A fitted model's guesses for real and hypothetical materials:

ReLa₃O₈ [R3] / ML-r²SCAN / VB1–VB2 splitting: 0.007 eV
Rb3LaAc2Te6 [C2/m] / ML-r2SCAN+rVV10 / VB1–VB2 splitting: 0.002 eV
KSrInBr6 [P-31c] / ML-r²SCAN / VB1–VB2 splitting: 0.000 eV
ZrNa₂S₃ [C2/m] / ML-r²SCAN / VB1–VB2 splitting: 0.002 eV
TlNa₅I₆ [C2/m] / ML-r2SCAN+rVV10 / VB1–VB2 splitting: 0.489 eV
WBiO₄Br [P1̄] / ML-r²SCAN / VB1–VB2 splitting: 0.203 eV
AlAsBr₆ [Pnma] / ML-r2SCAN+rVV10 / VB1–VB2 splitting: 0.000 eV
SnCsAsF₆ [P3] / ML-r²SCAN / VB1–VB2 splitting: 1.494 eV
Sn₃Sc₄Ca₃Se₆O₆ [P2₁/c] / ML-r2SCAN+rVV10 / VB1–VB2 splitting: 0.272 eV
Rb₄K₂Cs₄I₅Cl₅ [P3] / ML-r2SCAN+rVV10 / VB1–VB2 splitting: 0.001 eV
PbInBrCl₂ [P1] / ML-r2SCAN+rVV10 / VB1–VB2 splitting: 0.616 eV
ZnTl₂I₄ [P2₁] / ML-r2SCAN+rVV10 / VB1–VB2 splitting: 0.017 eV
NaHFCl [Ama2] / ML-r2SCAN+rVV10 / VB1–VB2 splitting: 0.012 eV
La2VP3O13 [C2/c] / ML-r²SCAN / VB1–VB2 splitting: 0.004 eV
YbCsBr₃ [Pm3̄m] / ML-r2SCAN+rVV10 / VB1–VB2 splitting: 0.000 eV
BiGaO₄ [I4₁22] / ML-r²SCAN / VB1–VB2 splitting: 0.018 eV